Estimates, from a fitted model

For each compound: ML-estimated band gap [eV]; ML-estimated tensile modulus [GPa]; ML-estimated shear modulus [gigapascals]
KTbSe2 3.02 60 24.4
Y0.4Cu0.42Bi1.6Se3 0.60 52 20.2
Al2Ag0.9Na0.1Cl5O 4.96 18.3 7.2
Eu3AsSe4Br 1.69 48.3 19.0
RbNdLuTlTe4 1.37 44.1 17.6
NiW0.8Cr0.2O4 2.37 177 68
InP0.43Sb0.57 0.45 67 26.6
Li2NiSn3O8 3.36 177 70